Estimated by a model fitted to DFT

- cubic yttrium(III) oxide in Ia-3, Zn–Se complex (Zn_Y–Se_O): surrogate HSE06 (remark: shallow levels aren't counted) transition level below conduction band (+5/+3) 5.53 eV
- boron nitride in F-43m, diffusion of interstitial Lu, zinc-blende, q=+1: ML-predicted HSE06 migration barrier 1.95 eV